Within ML-r2SCAN, Sn<sub>8</sub>Ti<sub>15</sub>MnO<sub>39</sub>N (space group Cm, no. 8) is found to have an ε<sub>elec</sub> from r2SCAN of 5.56.

amorphous Y36Si35Ta29 oxynitride with 36% N was studied in ML-r2SCAN (remark: a learned potential made the glass), where its E<sub>form</sub> equals -2.51 eV/atom.

YPdAg<sub>2</sub> (space group I4/mmm, no. 139) was studied in ML-r2SCAN, where its estimated energy band gap equals 0.00 eV.

Within ML-r²SCAN+U, Li<sub>2</sub>CoTeO<sub>4</sub> (space group Pmn2<sub>1</sub>, no. 31) is found to have a B<sub>0</sub> of 65 GPa.

non-crystalline Nb<sub>2</sub>O<sub>5</sub>/Al<sub>2</sub>O<sub>3</sub>-doped ZrO<sub>2</sub> (8.2 mol% Nb<sub>2</sub>O<sub>5</sub> and 1.6 mol% Al<sub>2</sub>O<sub>3</sub>) was studied in ML-r²SCAN with HSE06's shift (remark: a learned potential made the glass; this method failed a lab check), where its estimated Tauc gap energy E<sub>T</sub> equals 4.51 eV.

the (0001) MgMn(CO<sub>3</sub>)<sub>2</sub> surface (space group R-3, no. 148) (from the bulk band edges) was studied in ML-HSE06, where its ionization energy equals 6.05 eV.

Within ML-r²SCAN+rVV10, Ta<sub>3</sub>H<sub>36</sub>C<sub>24</sub>NO<sub>16</sub> (space group P1, no. 1) is found to have a ΔE<sub>f</sub> of -0.62 eV/atom.

Within ML-r2SCAN, CaGe(AsO4)2 (space group C2/m) is found to have a m<sub>h</sub> of 2.13 m_e.

Within ML-r2SCAN, Sr<sub>2</sub>BeZn<sub>3</sub>C<sub>4</sub>O<sub>14</sub> (space group Cm, no. 8) is found to have a shear elastic modulus of 29.5 GPa.

Within ML-r2SCAN, SrPr6ThZr6N14 (space group R-3) is found to have a B<sub>0</sub> of 182 GPa.

Within ML-r2SCAN, Sc<sub>4</sub>Ga<sub>3</sub>Fe<sub>4</sub>GeO<sub>2</sub> (space group Cmcm, no. 63) is found to have a bare plasma frequency ω<sub>pl</sub> of 1.71 eV.

Within ML-r2SCAN, a neutral missing calcium atom in calcium selenate (CaSeO<sub>4</sub>) (space group Cmcm, no. 63) (Ca-rich chemical potentials) is found to have a ΔE<sub>f</sub> of 12.46 eV.

Within ML-r²SCAN+rVV10, Ca<sub>2</sub>IBrF<sub>2</sub> (space group P4mm, no. 99) is found to have a m<sub>h</sub> of 1.34 m_e.

Within ML-PBEsol+U, Ba<sub>2</sub>MgO<sub>2</sub>F<sub>2</sub> (space group I4/mmm, no. 139) (remark: without LO-TO splitting) is found to have a maximum zone-center phonon frequency (no LO-TO splitting) of 445 cm^-1.

Within ML-r2SCAN, RaSi<sub>3</sub>PoAs<sub>3</sub>Rh (space group P-1, no. 2) is found to have an estimated energy band gap of 0.23 eV.

LaOBr(001) on an AgAlSe<sub>2</sub>(101) substrate, lattice match 2 was studied in ML-r²SCAN+rVV10 with HSE06 band edges, where its valence band offset ΔE<sub>v</sub> (positive if lower in AgAlSe<sub>2</sub>) equals -1.81 eV.

Within ML-r2SCAN, a neutral missing indium atom in Sc<sub>4</sub>In<sub>3</sub> (space group P6/mmm, no. 191) (In-rich chemical potentials) is found to have a ΔE<sub>f</sub> of 2.18 eV.

non-crystalline Se<sub>73</sub>Ge<sub>16</sub>Sb<sub>11</sub> was studied in ML-r²SCAN with HSE06's shift (remark: a learned potential made the glass; this method failed a lab check), where its estimated Tauc gap energy E<sub>T</sub> equals 1.60 eV.

amorphous Si59La23Al18 oxide was studied in ML-r²SCAN with HSE06's shift (remark: a learned potential made the glass; this method failed a lab check), where its estimated Tauc gap energy E<sub>T</sub> equals 6.57 eV.

Within ML-r2SCAN, Cs<sub>2</sub>Rb<sub>4</sub>Cd<sub>3</sub>Ge<sub>3</sub>Se<sub>12</sub> (space group R3m, no. 160) is found to have a shear elastic modulus of 8.9 GPa.

Within ML-r²SCAN+rVV10, Al-ended AlB<sub>2</sub>(10−14) with a CuZn(110) overlayer (remark: this method failed a lab check) is found to have a reversible work per unit area to separate the interface into two free surfaces of 2.36 J m-2.

the (21-34) Ca<sub>3</sub>Ga<sub>9</sub>GePb surface (space group R-3m, no. 166) was studied in ML-r2SCAN, where its γ<sub>surf</sub> equals 0.64 J m-2.

Al<sub>13</sub>Ag<sub>8</sub>Pd<sub>9</sub>Au<sub>14</sub> (space group P-1, no. 2) was studied in ML-r2SCAN, where its bare plasma frequency ω<sub>pl</sub> equals 4.91 eV.

Within ML-r²SCAN+rVV10 with HSE06 band edges, monolayer WSe<sub>2</sub>/VSe<sub>2</sub> (remark: this method failed a lab check) is found to have a barrier height Φ<sub>Bn</sub> of 1.56 eV.

The (310) surface of NaRe3As2 (space group C2/m) was studied in ML-r2SCAN, where its γ<sub>surf</sub> equals 0.87 J m-2.

kesterite Ag<sub>2</sub>CdSnS<sub>4</sub> was studied in ML-HSE06, where its electronic dielectric constant equals 6.00.

Within ML-HSE06 + SOC, the Mg<sub>0.75</sub>Hg<sub>0.25</sub>S/Al<sub>0.5</sub>In<sub>0.5</sub>P heterojunction, strained to GaAs (110) (remark: this method failed a lab check) is found to have a valence band offset ΔE<sub>v</sub> (positive if lower in In<sub>0.5</sub>Al<sub>0.5</sub>P) of -1.11 eV.

Within ML-r²SCAN+rVV10, a stack of two SrI<sub>2</sub> monolayers (remark: this method failed a lab check) is found to have an energy per unit area required to separate the layers of 0.180 J m-2.

Within ML-r2SCAN, amorphous Zr49Ta18Ti18Hf15 oxide (remark: a learned potential made the glass) is found to have a static dielectric constant of 22.7.

MgPC₂N₅ (space group P6₃/mmc, No. 194) was studied in ML-HSE06, where its estimated energy band gap equals 4.10 eV.

ThHfO<sub>4</sub> (space group I4<sub>1</sub>/a, no. 88) was studied in ML-PBEsol, where its B<sub>0</sub> equals 174 GPa.

bismuth antimonate (BiSbO<sub>4</sub>) (space group Cmmm, no. 65) was studied in ML-r²SCAN+U, with HSE06's ε∞, where its static dielectric constant κ equals 30.0.